* Ca3MgMn4F24 (Cm): ML-r²SCAN+U site magnetic moment (max.) 2.47 μ_B
* CuInAlO4 (P2/c): ML-r²SCAN site magnetic moment (max.) 0.67 μ_B